Surrogate-model predictions

With ML-predicted r2SCAN+rVV10, we obtain for Cd(0001) on Hf-ended SrHfO3(010) (orthorhombic perovskite structure) (remark: this method failed a lab check: a work of adhesion's change between two substrates) a separation work of 0.68 J m⁻². With ML-predicted r2SCAN+rVV10, we obtain for YGa2(0001) [P6/mmm] grown on Ti(10-10) [P6_3/mmc] an ideal work of separation (W_sep) of 3.31 J m⁻². Calculations on Fm-3m Co2FeSi(110) on Pm-3m Ni3Si(110) with ML-predicted r2SCAN+rVV10 yield an ideal work of separation (W_sep) of 4.82 J m⁻². With ML-predicted r2SCAN+rVV10, we obtain for HfRu(110) [Pm-3m] grown on BaAg5(0001) [P6/mmm] an ideal work of separation (W_sep) of 2.55 J m⁻². With ML-predicted r2SCAN+rVV10, we obtain for RhSi(111) [P2_13] grown on TiRe(111) [Pm-3m] an ideal work of separation (W_sep) of 4.99 J m⁻². With ML-predicted r2SCAN+rVV10, we obtain for W(100) [Im-3m] grown on YbSi2(10-11) [P6/mmm] an ideal work of separation (W_sep) of 3.89 J m⁻². With ML-predicted r2SCAN+rVV10, we obtain for ZrW2(111) [Fd-3m] grown on Er(10-10) [P6_3/mmc] an ideal work of separation (W_sep) of 3.89 J m⁻². Calculations on Ta2B(001) [I4/mcm] grown on PdS2(001) [Pbca] with ML-predicted r2SCAN+rVV10 (remark: this method failed a lab check: work of separation) yield an ideal work of separation (W_sep) of 2.84 J m⁻². With ML-predicted r2SCAN+rVV10, we obtain for PtSn2(110) [Fm-3m] grown on Ag(111) [Fm-3m] an ideal work of separation (W_sep) of 1.57 J m⁻². With ML-predicted r2SCAN+rVV10, we obtain for Fdd2 Y3Ge5(010) on Pnma GeS(100) (remark: this method failed a lab check: work of separation) an ideal work of separation (W_sep) of 0.68 J m⁻². Calculations on Ru(10-11) [P6_3/mmc] grown on TiPtGe(110) [F-43m] with ML-predicted r2SCAN+rVV10 (remark: this method failed a lab check: work of separation) yield an ideal work of separation (W_sep) of 4.72 J m⁻². With ML-predicted r2SCAN+rVV10, we obtain for Ni2In3(10-10) [P-3m1] grown on Rh(110) [Fm-3m] an ideal work of separation (W_sep) of 3.48 J m⁻².